{"compound": "fcc LaH3", "method": "ML-hybrid DFT (HSE06)", "normal-incidence reflectivity from ε∞": 0.275}
{"compound": "monoclinic CaSbF5", "space_group": "C2/m, no. 12", "method": "ML-r²SCAN shifted to the HSE06 gap", "E_onset (direct absorption, α = 1/μm) [eV]": 6.10}